Surrogate-model predictions

[ML-HSE06] monoclinic HfO2, nearest-neighbor pair of a K_Hf substitution and As replacing an O atom (remark: shallow levels aren't counted): -2/-4 charge-state transition energy above the VBM = 3.54 eV
[ML-estimated HSE06] wurtzite ZnO, Si_Zn-Mn_i pair (remark: shallow levels aren't counted): E(+4/+3) − E_VBM = 0.97 eV
[estimated HSE06] bixbyite In2O3, Ga at an O site paired with an extra, interstitial Mn atom (remark: shallow levels aren't counted): location of ε(+5/+3) above the valence band edge = 1.04 eV
[ML-predicted HSE06] hexagonal La2O3, calcium in place of one lanthanum atom next to tantalum at a lanthanum site (remark: shallow levels aren't counted): ε(+2/+1) referenced to the valence band edge = 0.54 eV
[ML-estimated DFT-HSE06] 4H-SiC (P63mc), vanadium interstitial adjacent to C-site F (remark: shallow levels aren't counted): acceptor ionization energy (-/0) = 3.1 eV
[ML-estimated HSE06] theta-Al2O3 (C2/m), Cu substituting for Al paired with a Si atom occupying an Al site (remark: shallow levels aren't counted): E(0/-1) − E_VBM = 3.22 eV
[estimated HSE06] anatase TiO2, interstitial oxygen beside rhenium on the titanium site (remark: shallow levels aren't counted): +3/+1 charge-state transition energy above the VBM = 2.51 eV
[estimated HSE06] low quartz (SiO2), Cu_i-N_i complex (remark: shallow levels aren't counted): (+2/+1) level measured from the valence band maximum = 0.93 eV
[ML-predicted HSE06] tetragonal SrTiO3, Mg-on-Sr substitution immediately neighbouring the Zn-on-Ti substitution (remark: shallow levels aren't counted): transition level above valence band (+1/0) = 0.42 eV
[surrogate DFT-HSE06] gallium(III) phosphide, nitrogen on the phosphorus site paired with the vanadium interstitial (remark: shallow levels aren't counted): acceptor ionization energy (−1/0) = 2.1 eV
[ML-estimated HSE06] quartz-type GeO2, Cl in place of one O atom beside Be at a Ge site (remark: shallow levels aren't counted): transition level above valence band (0/-1) = 2.07 eV
[ML-estimated HSE06] bixbyite Y2O3, single S atom replacing O and one Te atom in place of a host O atom on neighbouring sites (remark: shallow levels aren't counted): location of ε(+2/0) above the valence band edge = 2.2 eV
[ML-estimated HSE06] fluorite CaF2, Mo at a site normally held by Ca next to one Mg atom in place of a host Ca atom (remark: shallow levels aren't counted): thermodynamic charge transition level (+2/+1) from the valence band = 4.37 eV
[surrogate HSE06] β-Si3N4, Ca-on-Si substitution paired with the C_N substitutional defect at nearest-neighbour distance (remark: shallow levels aren't counted): transition level above valence band (+1/0) = 1.42 eV
[ML-estimated HSE06] rock-salt MgO, Cd_Mg-Fe_Mg complex (remark: shallow levels aren't counted): E(-1/-2) − E_VBM = 6.44 eV
[estimated HSE06] wurtzite GaN, single Be interstitial and an extra Fe atom between lattice sites on neighbouring sites (remark: shallow levels aren't counted): transition level above valence band (+1/0) = 3.12 eV